crystal	symmetry	method	cohesion energy [eV atom⁻¹]
Gd3O6V	Cmc21, no. 36	ML-r2SCAN meta-GGA	6.8
Ir6O15Se	Cm, no. 8	ML-r2SCAN meta-GGA	4.8
Al2As5O12	C2/m, no. 12	ML-r2SCAN meta-GGA	4.7
LaPtBi (lanthanum platinum bismuthide)	P42/mmc, no. 131	ML-r2SCAN meta-GGA	5.1
AuMg2Rh	P4/mmm, no. 123	ML-r2SCAN meta-GGA	3.6
MgO7Si3	P-1, no. 2	ML-r2SCAN meta-GGA	6.2
Al14La2Pd12Pr3Zn19	P3m1, no. 156	ML-r2SCAN meta-GGA	3.5
ThSbSe	P4/nmm	ML-r2SCAN+rVV10	5.4
Br6IrK2Li	P-3m1, no. 164	ML-r2SCAN+rVV10	3.2
Al2MgN4Zr	Pc, no. 7	ML-r2SCAN meta-GGA	5.7
Ge3MgO7	P-1, no. 2	ML-r2SCAN meta-GGA	5.0
GaGd4S4Se5Th	P-1, no. 2	ML-r2SCAN+rVV10	5.5